| compound | symmetry | case | method | remark | result |
|---|---|---|---|---|---|
| amorphous Si78Zr22 oxynitride with 49% N | - | - | ML-r²SCAN with HSE06's shift | a learned potential made the glass; this method failed a lab check | predicted Tauc-plot optical bandgap 3.76 eV |
| Hf2Sc3N4 | C2/m | (201) surface | ML-DFT (r2SCAN) | - | E_surf 1.95 J/m² |